Machine-learning estimates, not calculations

When hexagonal Sr (0001) on top of hexagonal Cr2AlC (0001) is calculated with surrogate r2SCAN+rVV10, the interfacial work of separation is 2.1 J m⁻².
When orthorhombic V6Si5 (010) on top of monoclinic NbTe2 (10-1) is calculated with surrogate r2SCAN+rVV10, the interfacial work of separation is 1.4 J m⁻².
When Fm-3m Pd(111) on Pnma PtSi(100) is calculated with surrogate r2SCAN+rVV10, the interfacial work of separation is 3.9 J m⁻².
When Li-terminated LiAlO2 (101) with a Ca (111) overlayer is calculated with surrogate r2SCAN+rVV10 (remark: this method failed a lab check: a work of adhesion's change between two substrates), the interfacial work of separation is 0.7 J m⁻².
When orthorhombic CuTe (001) on top of cubic AuZn (100) is calculated with surrogate r2SCAN+rVV10, the interfacial work of separation is 1 J m⁻².
We ran surrogate r2SCAN+rVV10 on P21/m HfS3(001) on R-3 BaSnF6(01-12) and found that its interfacial work of separation is 0.2 J m⁻².
We ran surrogate r2SCAN+rVV10 on La(001) on Al-ended Ti2AlC(0001) (211 MAX structure) (remark: this method has passed no lab check, and failed one on pairs that react) and found that its interfacial work of separation is 2 J m⁻².
We ran surrogate r2SCAN+rVV10 on Im-3m V(110) on Fm-3m Co2FeSi(110) and found that its interfacial work of separation is 5.4 J m⁻².
When Fm-3m NiSi2(111) on Fm-3m SrCl2(111) is calculated with surrogate r2SCAN+rVV10 (remark: this method failed a lab check: work of separation), the interfacial work of separation is 0.3 J m⁻².
When P6/mmm AlB2(10-12) on Fm-3m PbS(111) is calculated with surrogate r2SCAN+rVV10 (remark: this method failed a lab check: work of separation), the interfacial work of separation is 0.6 J m⁻².
When monoclinic Ta2Te3 (20-1) on top of hexagonal Ti (0001) is calculated with surrogate r2SCAN+rVV10, the interfacial work of separation is 1.8 J m⁻².
When Fe(110) on C(001) (diamond structure) is calculated with surrogate r2SCAN+rVV10 (remark: this method failed its lab check), the interfacial work of separation is 3.7 J m⁻².
We ran surrogate r2SCAN+rVV10 on CsCl-type YbPd (110) on top of rhombohedral GaF3 (10-14) (remark: this method failed a lab check: work of separation) and found that its interfacial work of separation is 2.2 J m⁻².
When tetragonal TiAl3 (112) on top of orthorhombic Pd3B (001) is calculated with surrogate r2SCAN+rVV10, the interfacial work of separation is 3.6 J m⁻².
We ran surrogate r2SCAN+rVV10 on P63/mmc Ti2GaN(0001) on Pbcn V2C(010) and found that its interfacial work of separation is 5 J m⁻².
We ran surrogate r2SCAN+rVV10 on tetragonal NbAs (001) on top of trigonal Ti3O (10-10) and found that its interfacial work of separation is 5.1 J m⁻².